Estimated by a model fitted to DFT

{"compound": "monoclinic Ni3Sn4 (001)/rhombohedral TlBiS2 (0001) junction", "method": "ML-r2SCAN+rVV10", "remark": "this method failed a lab check: work of separation", "work of separation [J/m²]": 0.54}
{"compound": "P63/mmc ZrNi3(0001) on Pm-3m NbRh3(111)", "method": "ML-r2SCAN+rVV10", "work of separation [J/m²]": 5.44}